At the ML-r²SCAN level, the (130) surface plane of AgUO₂(BO₃) [Pbcm] (from the bulk band edges) shows an ionization potential of 6.49 eV. At the ML-r2SCAN+rVV10 with HSE06 band edges level, F-43m BeSe(110) on Pnma CaTiO3(001) shows a valence-band edge of BeSe above that of CaTiO₃ of 3.08 eV. At the ML-r2SCAN+rVV10 level, C13H16N2O2S [P-1] shows a predicted electronic band gap of 3.12 eV. According to ML-r2SCAN+rVV10, ZnGeAsP [I2₁2₁2₁] (300 K) has a κL (isotopically pure) of 25.0 W/(m·K). According to ML-r²SCAN, CaBP4 [Pbca] has an electronic part of the relative permittivity (εel) of 9.0. According to ML-r2SCAN+rVV10 with HSE06 band edges, α-Co₂Si(101) on top of rhombohedral molybdenum disulfide (0001) (remark: this method failed a lab check) has a φBn of 0.64 eV. According to ML-r²SCAN, an isolated Rh impurity in gallium (Ga) [P6₃/mmc] has a solution energy E_sol (elemental solute reference) of -1.20 eV. At the ML model of a dielectric-dependent hybrid + SOC level, the interface of β-(In₀.₁₂₅Ga₀.₈₇₅)₂O₃ with β-AlGaO₃, (2̄01) orientation, at the in-plane lattice constant of β-Al₁.₅Ga₀.₅O₃ (remark: this method failed a lab check) shows a valence-band edge of β-In₀.₂₅Ga₁.₇₅O₃ above that of β-AlGaO₃ of 0.41 eV. According to ML-r2SCAN with HSE06 band edges, Mg on Cu's site in Cu2CdSiS4 [Pmn21] (remark: further charges may be stable) has an ε(0/+1) − Ev of 2.28 eV. At the ML-r2SCAN+rVV10 with HSE06 band edges level, interstitial Se in HgCdSe2 [P3m1] (in the growth that favours it most) (remark: further charges may be stable) shows a defect formation enthalpy with the Fermi energy at midgap of 1.20 eV. At the ML-r²SCAN level, Ca₅Zn₂Sn [I4/mcm] shows an elastic shear modulus of 16.9 GPa. At the ML-HSE level, a Cr_Cu center in La₃CuSnS₇ [R3̄] (remark: further charges may be stable) shows an ε(0/+1) − Ev of 1.77 eV. According to ML-r²SCAN, germanium in copper at 450 K has a ΔG_seg (bulk → GB) of -0.40 eV. At the ML-r2SCAN+rVV10 level, the CuAu(101)–lanthanum phosphate (010) interface (remark: this method failed a lab check) shows a separation work of 0.56 J/m2. At the ML-r²SCAN level, the V–Ti exchange defect in Ti₅V₃C₄ [P3̄] (charge: 0) shows a defect formation energy E_form of a closely spaced antisite pair of 0.18 eV. According to ML-r²SCAN, the a-SiO₂–RhAu interface (remark: a learned potential made the glass) has a rigid work of separation of 0.10 J/m2. At the ML-r2SCAN+rVV10 level, a dilute Sc solute in C [P63/mmc] shows a solution energy E_sol (elemental solute reference) of 5.05 eV. According to ML-r²SCAN, a neutral N vacancy in Sr4ZrN4 [P-1] (N-rich) has a formation energy E_f of 2.59 eV. According to ML-r2SCAN+rVV10, a-Si–Al–Ca–O (26.9 at.% Si, 6.6 at.% Al, 1.4 at.% Ca and 65.1 at.% O) (remark: a learned potential made the glass) has a mass per unit volume of 2.33 g/cm³. At the ML-r²SCAN level, the BaZnSi (101̄3) surface [P6₃/mmc] shows a surface energy of 0.78 J/m2. At the ML-r²SCAN level, the (011) surface of Rb2SnTe3 [Cmce] shows an ionization potential of 4.81 eV. At the ML-r²SCAN level, TiReP₃ [R3̄m] shows a bulk modulus K of 157 GPa. According to ML-r²SCAN, Ti4PdZn [P4/mmm] has an elastic shear modulus of 59 GPa. According to an ML model of a learned potential, a-SiAsSbSe (atomic ratio Si:As:Sb:Se = 38:19:33:10) has a density (d) of 4.67 g/cm³.